Machine-learning estimates, not calculations

{"formula": "Al2O3", "sg": "C2/m", "case": "Sb migration by the vacancy mechanism, θ-phase, on Al's site, paired with a vacancy of Al, charge -1", "xc": "ML-estimated HSE06", "diffusion barrier [eV]": 3.22}
{"formula": "beta-Ga₂O₃", "sg": "C2/m", "case": "vanadium interstitial adjacent to a Be-for-Ga substitution", "xc": "ML-predicted HSE06", "complex binding energy (Be_Ga¹⁻ + vanadiumᵢ²⁺ -> (Be_Ga–vanadiumᵢ)¹⁺, positive = bound) [eV]": 1.59}
{"formula": "diamond cubic Si", "sg": "Fd-3m", "case": "Pd on Si's site next to Pd on Si's site", "xc": "surrogate HSE06", "remark": "shallow levels aren't counted", "0/-1 ionization level above the VBM [eV]": 0.88}
{"formula": "4H-SiC", "sg": "P63mc", "case": "single Cr interstitial next to one Ge atom in place of a host C atom", "xc": "ML-estimated HSE06", "energy gain upon Ge_C(0) + Cr_i(+2) → Ge_C–Cr_i(+2) [eV]": 0.5}
{"formula": "wurtzite AlN", "case": "Si on Al's site next to Zn on Al's site", "xc": "surrogate HSE06", "equilibrium binding energy at the conduction band's bottom [eV]": 0.53}
{"formula": "bulk 2H-WS2", "case": "As substituting for W paired with an O atom at an interstitial site", "xc": "ML-estimated HSE06", "energy released by the reaction As_W(-1) + O_i(0) → As_W–O_i(-1) [eV]": 0.2}
{"formula": "rhombohedral AlLaO3", "case": "diffusion of interstitial vanadium, 5+ charge state", "xc": "ML-estimated DFT (r2SCAN)", "migration barrier [eV]": 2.66}
{"formula": "crystalline InGaZnO4, with Ga and Zn ordered in rows", "case": "silver substituting for indium next to an extra, interstitial fluorine atom", "xc": "ML-predicted HSE06", "energy lowering upon pairing, Ag_In(0) + F_i(+1) → Ag_In–F_i(+1) [eV]": 0.91}
{"formula": "ferroelectric orthorhombic hafnia", "case": "oxygen self-interstitial paired with a vanadium interstitial", "xc": "ML-estimated DFT-HSE06", "E_bind for neutral defects (energy cost of separating the pair) [eV]": 3.99}
{"formula": "bixbyite In2O3", "case": "complex of Zn on the In site and an extra, interstitial Cu atom", "xc": "ML-predicted HSE06", "pair binding energy at total charge +2 [eV]": 1.5}
{"formula": "hexagonal BN", "case": "Mg on B's site next to interstitial Na", "xc": "ML-HSE06", "remark": "shallow levels aren't counted", "ε(+1/0) referenced to the valence band edge [eV]": 1.05}
{"formula": "α-quartz SiO2", "case": "complex of I replacing an O atom and substitutional Sc on the Si sublattice", "xc": "ML-HSE06", "remark": "shallow levels aren't counted", "+1/0 charge-state transition energy above the VBM [eV]": 2.11}
{"formula": "ZrN", "case": "Pt_N-V_N pair, rock-salt", "xc": "ML-estimated r2SCAN", "migration energy [eV]": 3.78}
{"formula": "bixbyite Y2O3", "case": "missing Y atom beside P at an O site", "xc": "estimated HSE06", "binding energy of the pair in charge state -4 [eV]": -0.2}
{"formula": "monoclinic ZrO2", "case": "F on O's site next to Te on O's site", "xc": "ML-estimated HSE06", "remark": "shallow levels aren't counted", "transition level above valence band (+5/+3) [eV]": 1}
{"formula": "2H-WSe2", "case": "As_W-O_Se complex", "xc": "surrogate HSE06", "binding energy with pair and constituents neutral [eV]": 0.05}
{"formula": "HfZrO4", "sg": "Pc", "case": "Ti occupying one Hf site paired with Fe occupying one Hf site at nearest-neighbour distance, an ordered alloy", "xc": "estimated HSE06", "remark": "shallow levels aren't counted", "transition level above valence band (+2/+1) [eV]": 0.46}
{"formula": "AlAs", "sg": "F-43m", "case": "Si migration by the interstitial mechanism, zinc-blende, charge 0", "xc": "ML-HSE06", "migration energy [eV]": 1}
{"formula": "zinc-blende GaP", "case": "Te-on-P substitution directly beside Y occupying one Ga site", "xc": "ML-estimated HSE06", "binding energy (positive if they attract) (between neutral defects) [eV]": -0.01}
{"formula": "wurtzite GaN", "case": "V_Ga-N_i pair", "xc": "ML-HSE06", "binding energy (positive if they attract) (v_Ga(0) + N_i(+1) → v_Ga–N_i(+1)) [eV]": 3.89}
{"formula": "β-Si3N4", "sg": "P63/m", "case": "Se at a site normally held by N with the P_N substitutional defect as its nearest neighbour", "xc": "surrogate HSE06", "fixed-charge binding energy for P_N(0) + Se_N(+1) → P_N–Se_N(+1) [eV]": 0.07}
{"formula": "ZnSe", "case": "+4 state of Si_int, zinc-blende", "xc": "ML-predicted r2SCAN", "hopping barrier for long-range diffusion [eV]": 1.93}
{"formula": "rutile TiO2", "case": "Mo_Ti-N_O pair", "xc": "ML-estimated HSE06", "complex binding energy, Mo_Ti(+2) + N_O(+6) → Mo_Ti–N_O(+8) [eV]": -0.69}
{"formula": "wurtzite ZnO", "case": "As substituting for Zn directly beside B on the Zn sublattice", "xc": "ML-HSE06", "neutral-state association energy [eV]": 0}